Estimates for ideal, clean interfaces

monoclinic NbTe2 (20-1) on a hexagonal Hf3Al3C5 (0001) substrate by estimated r2SCAN+rVV10 -> work of separation 1.6 J/m²
cubic BaSnO3 (100) on a tetragonal BaTe3 (001) substrate by estimated r2SCAN+rVV10 -> work of separation 0.37 J/m²
cubic CoAl (110) on a hexagonal Sc5Ge3 (0001) substrate by estimated r2SCAN+rVV10 -> work of separation 2.73 J/m²
Cmcm ZrSi2(021) on F-43m ZnSe(110) by estimated r2SCAN+rVV10 (remark: this method failed a lab check: work of separation) -> work of separation 0.75 J/m²
orthorhombic BaB2Se6 (001) on a cubic ZnSe (110) substrate by estimated r2SCAN+rVV10 -> work of separation 0.24 J/m²
D03 LaMg3 (111) on a C15 ZrW2 (111) substrate by estimated r2SCAN+rVV10 -> work of separation 3.81 J/m²
tetragonal Ta3B2 (110) on a hexagonal Zr5Si3 (10-10) substrate by estimated r2SCAN+rVV10 -> work of separation 4.99 J/m²
P4/mmm FePt(100) on P6/mmm ZrB2(0001) by estimated r2SCAN+rVV10 -> work of separation 4.95 J/m²